Estimates for ideal, clean interfaces

Within ML-estimated r²SCAN+rVV10, Im-3m Cr(110) on P-3m1 CaO2H2(0001) (remark: this method failed a lab check: work of separation) is found to have a work of separation W_sep of 0.47 J m-2.